Values estimated by a neural network:

LaAgTlSb3O11 (C2)
functional: ML-DFT (r2SCAN)
G: 45.6 GPa

P2₁/m HfTe₃ (001) on an I4/mmm La₂O₂Te (101) substrate, coincidence cell 2
functional: ML-r²SCAN+rVV10 with HSE06 band edges
remark: this method failed a lab check
n-type Schottky barrier height: 2.70 eV

monoclinic YAsSe₄ (P2₁/m), (001) facet
functional: an ML model of the study of adsorption in HSE06+D4 (starting from r²SCAN+rVV10's structures)
O adsorption energy (HSE06+D4): 1.94 eV

CaZrS3 (Pnma), Nb on Zr's site
functional: ML-r²SCAN with HSE06 band edges
remark: further charges may be stable
acceptor ionization energy (0/-): 1.72 eV

orthorhombic B₂SiO₄S (Pbcm), (010) facet, from the bulk band edges
functional: ML-hybrid DFT (HSE06)
ionization potential (IP): 7.54 eV

amorphous N43Si36Sc21 oxynitride with 30% N
functional: ML-DFT (r2SCAN)
remark: a learned potential made the glass
dielectric constant κ (static): 11.0

YScO₃/PbHf₀.₅Ge₀.₅O₃ on a (001) SrHf₀.₅Sn₀.₅O₃ substrate
functional: an ML model of a dielectric-dependent hybrid+SOC
remark: this method failed a lab check
valence band discontinuity ΔEv (positive if higher in the first layer): -0.70 eV

orthorhombic AlNiSmO₄ (Imma)
functional: ML-hybrid DFT (HSE06)
remark: 4f levels left out
estimated electronic band gap: 3.80 eV

PbGe53 (F-43m), Ge migration by the vacancy mechanism, charge: 2, path: the easiest
functional: ML-HSE06 on a learned potential's paths
Em: 0.62 eV

Fm-3m YSe (100) on a Pm-3m CsPbBr₃ (100) substrate
functional: ML-r²SCAN+rVV10 with HSE06 band edges
remark: this method failed a lab check
n-type Schottky barrier height: -0.49 eV

Fm-3m TaC (100) on a Pnnm FeSe₂ (010) substrate
functional: ML-r²SCAN+rVV10 with HSE06 band edges
remark: this method failed a lab check
n-type Schottky barrier height: 1.23 eV

orthorhombic K₆Ca₂Y₂Sc₆Te₁₇ (P2₁2₁2₁), (100) facet
functional: ML-r²SCAN+rVV10
ionization potential (IP): 4.23 eV

trigonal Sc₄Rh₃Cu (P321)
functional: ML-DFT (r2SCAN)
unscreened plasma frequency: 3.88 eV

a-SiO₂/a-HfO₂ interface with U–Zr oxide interlayer (cation ratio 75:25)
functional: ML-DFT (r2SCAN)
remark: a learned potential made the glass; this method failed a lab check; the HfO2 is largely crystalline
threshold-voltage change (ΔVTH): -0.202 V

VRh/In₂AsP (001)
functional: ML-DFT (r2SCAN)
interfacial energy: 0.18 J m⁻²

orthorhombic PaOs₂ (C222₁)
functional: ML-DFT (PBEsol)
G: 41.7 GPa

SrZr₀.₂₅Ti₀.₇₅O₃/LaScO₃ on a (001) NdScO₃ substrate
functional: an ML model of a dielectric-dependent hybrid+SOC
remark: this method failed a lab check
conduction band discontinuity ΔEc (positive if higher in the second layer): 2.45 eV

monoclinic Ca₂AlSi (C2/m)
functional: ML-DFT (r2SCAN)
unscreened plasma frequency: 2.44 eV

orthorhombic Sr₃Au₄O₉ (Cmm2)
functional: ML-hybrid DFT (HSE06)
high-frequency relative permittivity: 4.56

Nb (Im-3m), dilute O solute
functional: ML-DFT (r2SCAN)
solution energy relative to the elemental solute: -2.83 eV

amorphous Si₀.₅₆Sc₀.₄₄Ox
functional: ML-hybrid DFT (HSE06)
remark: a learned potential made the glass
estimated Eg (with band tails): 5.58 eV

melilite-type barium magnesium disilicate, point defect Va_Ba×, Ba-rich
functional: ML-DFT (r2SCAN)
E_f: 11.22 eV

Hg₀.₆₈₇₅Cd₀.₃₁₂₅Te/Zn₀.₁₈₇₅Cd₀.₂₅Mg₀.₅₆₂₅Te on a (110) CdTe substrate
functional: ML-HSE06+SOC
remark: this method failed a lab check
valence band discontinuity ΔEv (positive if higher in the first layer): 0.67 eV

trigonal Ba₃MgOs₂O₉ (P-3m1), (Mg_Os + Os_Mg) defect complex, charge: 0
functional: ML-DFT (r2SCAN)
close anti-site pair energy: 2.34 eV

tetragonal Mg₄IrCu (I422)
functional: ML-DFT (r2SCAN)
intrinsic resistivity at 300 K: 17.2 uOhm cm

orthorhombic Hf₄ZnC₂ (Cmcm)
functional: ML-DFT (PBEsol)
intrinsic resistivity at 300 K: 35.3 uOhm cm

trigonal YbCu₂Bi₂ (P-3m1), (01-13) facet
functional: ML-r²SCAN+rVV10
surface energy σ: 0.66 J m⁻²

monolayer h-BN on a TiSe₂ electrode
functional: ML-r²SCAN+rVV10 with HSE06 band edges
remark: this method failed a lab check
n-type Schottky barrier height: 3.99 eV

La–Co glass (97 at.% La and 3 at.% Co, density 2.479 g/cm³)
functional: ML-r²SCAN+rVV10
remark: a learned potential made the glass
formation energy: 0.14 eV/atom

amorphous Zr43La40Hf10Ti7 oxide
functional: ML-DFT (r2SCAN)
remark: a learned potential made the glass
dielectric constant κ (static): 24.0

RbLiZn3Cr2Sn2O14 (P-1)
functional: ML-hybrid DFT (HSE06)
estimated electronic band gap: 3.31 eV

orthorhombic Pd₄AgGa (Cmmm)
functional: ML-DFT (r2SCAN)
bulk modulus K: 161 GPa